Every entry in this file is a machine-learned estimate of what the listed functional would return, not a calculated or measured result. Some random noise has been added.

The estimated r2SCAN+rVV10 prediction for the interfacial work of separation (both surfaces relaxed, impurity retained by the one that binds it more strongly) of a layer of Nb(110) on a substrate of YB-ended YB2(11-21) (aluminium diboride structure) with a sheet density of 1.0e15 F atoms per cm² sandwiched between them (remark: this method has passed no lab check, and failed one on pairs that react) is 1.5 J/m².
Estimated HSE06 predicts the binding energy (cost of moving the two defects far apart, all species neutral) for a single vanadium interstitial paired with an interstitial Co atom at nearest-neighbour distance in orthorhombic Si2N2O to be 2.9 eV.
Our estimated HSE06 estimate of the pair binding energy (energy of the isolated neutral defects minus that of the neutral pair) for an extra Pt atom between lattice sites and the Cl_i defect side by side in Si (Fd-3m) is 0.6 eV.
Checked the estimated r2SCAN+rVV10 film-substrate work of separation (including relaxation, with the impurity remaining on the surface where it is more stable) for Ni(111) bonded to polar orthorhombic hafnia-type ZrO2(100) with 6.5 atoms/nm² of Ti in between (remark: this method failed a lab check: a work of adhesion's change between two substrates) and got 2.7 J/m².
As for a vacancy left by a missing Se atom in WSe2 (P63/mmc) after capturing a single Pt interstitial, the binding energy (cost of moving the two defects far apart, all species neutral) with estimated HSE06 comes out at about 2.9 eV.
This section concerns an interstitial Hf atom at the boundary between Si(111) and a film of WGe2 (remark: an idealized interface), whose segregation energy (dopant energy at the best interface site minus that inside the semiconductor) in estimated r2SCAN is about -2.3 eV.
Estimated HSE06 predicts the total neutral-cluster binding energy for a cluster of two B substituted next to a vacancy in germanium to be 0.2 eV.
If estimated HSE06 is used for a vacancy whose nearest neighbours include one Al and three Bi in Ge (Fd-3m) (remark: all defects neutral), the resulting overall binding energy is 4.9 eV.
Modelling the interface between Sn(100) and B-ended aluminium diboride-type ScB2(11-21) containing an amount of N equivalent to 1/4 ML (remark: this method has passed no lab check, and failed one on pairs that react) with estimated r2SCAN+rVV10, one finds that the impurity-modified work of separation is about 1.8 J/m2.
For a pair of adjacent defects in bixbyite Y2O3 comprising the Ru-on-Y substitution and the Ti interstitial, the binding energy (cost of moving the two defects far apart, all species neutral) expected from estimated HSE06 is 4.0 eV.
